However they are worded, all statements below give machine-learned estimates of the named method's results, not calculations or measurements. Some random noise has been added.

Next is one Co atom in an interstitial position directly beside substitutional Mo on the Zr site in ZrO2 (P21/c), where estimated HSE06 puts the binding energy (neutral pair relative to its separate neutral parts, positive if bound) at about 3.50 eV.
The relaxed interfacial work of separation that estimated r2SCAN assigns to the Sn(100)-on-rock salt-type VC(110) interface carrying H impurities at 7.6e14 cm⁻² (remark: not checked against measurements) is 0.6 J/m2.
The entry for germanium with a single Au interstitial sitting right next to substitutional Mn records the estimated HSE06 binding energy (drop in energy from two distant neutral defects to one neutral pair) as 1.7 eV.
Estimated r2SCAN | In occupying one Si site at an interface site in the W/SiGe(110) stack (remark: an idealized interface) | best-site segregation energy | -0.46 eV
The predicted dopant segregation energy (positive if the dopant prefers the semiconductor interior to every interface site) for ZrB12 on Si(110) with interstitial Ni at the interface (remark: an idealized interface), using estimated r2SCAN, is -1.02 eV.
Note on a pair of adjacent defects in α-Al2O3 comprising interstitial vanadium and an extra Cu atom between lattice sites: binding energy (energy released when two neutral defects form a neutral pair) with estimated HSE06 is 0.04 eV.
The table lists the estimated r2SCAN segregation energy per atom (most stable interface position minus a position inside the semiconductor) for As occupying one Si site at the junction of CoSi (FeSi type) and SiGe(001) (remark: an idealized interface) as -0.9 eV.
The estimated r2SCAN relaxed separation energy per unit area for polar orthorhombic hafnia-type ZrO2(210) covered first with 0.19 ML of Ti and then with Pd(111) (remark: not checked against measurements) is 1.56 J/m².
System: a single Ni interstitial at the buried interface of TiB2-covered Si(111) (remark: an idealized interface); functional: estimated r2SCAN; segregation energy per dopant atom: -1.33 eV.
Entry for the first-neighbour pair formed by a single Pt atom replacing Si and Ni occupying one Si site in SiGe, ordered as zinc blende (the real alloy is random): estimated HSE06 complex binding energy (sum of the two neutral formation energies minus that of the neutral pair) = about 0.07 eV.
For substitutional Te on the Si site at the interface between TaRh3 and Si(110) (remark: an idealized interface), estimated r2SCAN gives the segregation energy (negative when the best interface site is more stable than a site inside the semiconductor) as about -2.5 eV.
Here the neutral complex binding energy for the nearest-neighbour configuration of Al on the Ga sublattice and one C atom in an interstitial position in GaP is given by estimated HSE06 as about 0.8 eV.
The pair dissociation energy (energy needed to split the neutral pair into isolated neutral defects) that estimated HSE06 assigns to rutile TiO2 with vanadium at an interstitial site sitting right next to B occupying one Ti site is 4.78 eV.
The short answer is that the estimated HSE06 binding energy of the added interstitial for the complex formed when Zr at an interstitial site joins the vacancy-centred In2V cluster in silicon (remark: all defects neutral) is 2.2 eV.
For a defect pair in SiGe with C at an interstitial site next to H at an interstitial site, estimated HSE06 gives the pair stabilization energy (energy saved by combining two neutral defects into a neutral complex) as about 2.4 eV.
The pair binding energy that estimated HSE06 assigns to a defect pair in fluorite CaF2 with As at a site normally held by F next to an empty F lattice site (remark: all defects neutral) is 3.1 eV.
Within estimated HSE06, the pair binding strength (energy by which the neutral pair lies below its separate neutral constituents) for the first-neighbour pair formed by the Nb_i defect and an interstitial Zn atom in bixbyite Y2O3 comes to 0.79 eV.
